{"compound": "Dy₃CuO", "space_group": "Cmcm", "method": "ML-r2SCAN meta-GGA", "reflectance (450 nm) [%]": 41}
{"compound": "Zr₃Ga₅Pd₄Pt₂Au₄", "space_group": "C2/m", "method": "ML-r2SCAN meta-GGA", "reflectance (450 nm) [%]": 49}